Within ML-r²SCAN, MoScLaO₆ (C2, monoclinic) is found to have a phonon zero-point energy EZP of 66 meV/atom.
Within ML-r²SCAN, Li2CaMgN2 (F-43m) is found to have a phonon zero-point energy EZP of 69 meV/atom.
Within ML-r²SCAN, Be3(BO3)2 (R-3c) is found to have a phonon zero-point energy EZP of 123 meV/atom.
Within ML-r²SCAN, AgRb₂F₄ (P2₁/c, monoclinic) is found to have a phonon zero-point energy EZP of 32 meV/atom.